Estimated by a model fitted to DFT

Task: estimate the ML-r²SCAN+rVV10 result for a film of Ag3Sn (001) (Pmmn) on PtSn2 (111) (Fm-3m).
Answer: work of separation 1.2 J/m²

Task: estimate the ML-r²SCAN+rVV10 result for Im-3m Cr(110) on Pnnm PtGe2(110).
Answer: work of separation 2.9 J/m²

Task: estimate the ML-r²SCAN+rVV10 result for R-3m Sb(01-15) on P-3m1 Ag2F(01-11).
Answer: work of separation 0.8 J/m²

Q: What does ML-r²SCAN+rVV10 give for a film of TaN (11-20) (P-62m) on Ca (100) (Fm-3m)?
A: The work of separation is 2.7 J/m².

Task: estimate the ML-r²SCAN+rVV10 result for a film of TiSe2 (0001) (P-3m1) on TcP3 (100) (Pnma) (remark: this method failed a lab check: work of separation).
Answer: work of separation 0.4 J/m²

Task: estimate the ML-r²SCAN+rVV10 result for R-3m CuInO2(01-12) on F-43m ZnSe(100).
Answer: work of separation 0.7 J/m²

Task: estimate the ML-r²SCAN+rVV10 result for a film of Ir3Ge7 (110) (Im-3m) on SnF3 (110) (Fm-3m) (remark: this method failed a lab check: work of separation).
Answer: work of separation 1.1 J/m²

Q: What does ML-r²SCAN+rVV10 give for Fm-3m Cu(111) on Fddd TiGe2(010)?
A: The work of separation is 2.6 J/m².

Q: What does ML-r²SCAN+rVV10 give for a film of CaMg2Sb2 (0001) (P-3m1) on Ge (110) (Fd-3m)?
A: The work of separation is 0.9 J/m².

Q: What does ML-r²SCAN+rVV10 give for a film of NbN (10-12) (P-6m2) on MoSi2 (110) (I4/mmm)?
A: The work of separation is 3.7 J/m².

Q: What does ML-r²SCAN+rVV10 give for a film of K2S (110) (Fm-3m) on AlInAs2 (100) (P-4m2) [zincblende (110)]?
A: The work of separation is 0.7 J/m².

Q: What does ML-r²SCAN+rVV10 give for the Ta-terminated Ta2N (0001)/RuAl (110) interface (remark: this method has passed no lab check, and failed one on pairs that react)?
A: The work of separation is 5.4 J/m².

Task: estimate the ML-r²SCAN+rVV10 result for a film of BaNb4O6 (001) (P4/mmm) on Ni (111) (Fm-3m).
Answer: work of separation 1.9 J/m²

Task: estimate the ML-r²SCAN+rVV10 result for a film of Sb (0001) (R-3m) on Hf5Si3 (10-11) (P63/mcm).
Answer: work of separation 2 J/m²

Task: estimate the ML-r²SCAN+rVV10 result for a film of YMg (100) (Pm-3m) on Sb2Se3 (100) (Pnma) (remark: this method failed a lab check: work of separation).
Answer: work of separation 3.6 J/m²

Task: estimate the ML-r²SCAN+rVV10 result for a film of GaSe (0001) (P-6m2) on BaF2 (111) (Fm-3m).
Answer: work of separation 0.2 J/m²